crystal	symmetry	functional	distance to the next valence band [eV]
Cs₄MgTl₄Sn₈	Immm, No. 71	ML-r2SCAN	0.044
Sr5CaGaCuSe8	Pna21	ML-r²SCAN+rVV10	0.002
C₇H₁₁BrZr₂OS	C2, No. 5	ML-r²SCAN+rVV10	0.047
Cs₂Tl₃PuO₆	Pnma, No. 62	ML-r2SCAN	0.047
barium orthoplumbate	Imma, No. 74	ML-r2SCAN	0.045
Li₇N₂I	R-3m, No. 166	ML-r2SCAN	0.002
Mo₂O₃(AsO₄)₂	Pnma, No. 62	ML-r2SCAN	0.000
Rb₃SeO₃F₃	R3, No. 146	ML-r2SCAN	0.007
SrLaAuO₃	Cmcm, No. 63	ML-r2SCAN	0.003
Si₁₄H₁₀O₂	P-1, No. 2	ML-r²SCAN+rVV10	0.242
SrTh(VO₄)₂	C2/c, No. 15	ML-r2SCAN	0.001
Rb₂CsNaBr₄	P2/m, No. 10	ML-r²SCAN+rVV10	0.003
KNa₂Tl₄AgO₄	P1, No. 1	ML-r2SCAN	0.450
ScV₃O₆(SeO₃)₂	P6₃, No. 173	ML-r2SCAN	0.002
Na₄Zr₂Co₄S₉O₃	P1, No. 1	ML-r2SCAN	0.098
BaYAgS₃	P2₁/m, No. 11	ML-r²SCAN+rVV10	0.307
C₁₀Na₄Cl₄N₂O₂	C2/c, No. 15	ML-r²SCAN+rVV10	0.002
LiCd2GaTe4	I-42m	ML-r²SCAN+rVV10	0.002
C6Rb5N3O	P21/c	ML-r²SCAN+rVV10	0.001
Ir₂Cd₃H₁₂	P1, No. 1	ML-r2SCAN	0.183
K₆RbCuP₂O₈	C2/m, No. 12	ML-r2SCAN	0.294
Ba2ThSc2Ag4W4O21	P-1	ML-r2SCAN	0.030
K₂MgP₂S₆	P2₁/c, No. 14	ML-r²SCAN+rVV10	0.003
Ra₃In₂Te₆	I4/mmm, No. 139	ML-r2SCAN	0.009